ML-r2SCAN meta-GGA gives a-(SnO₂)₀.₆₁₉(WO₃)₀.₂₇₆(Al₂O₃)₀.₁₀₅ (remark: a learned potential made the glass) a low-frequency dielectric constant of 12.6.

ML-r2SCAN meta-GGA predicts that amorphous Sb59Mg33B8 oxide (remark: a learned potential made the glass) has a low-frequency dielectric constant of 12.4.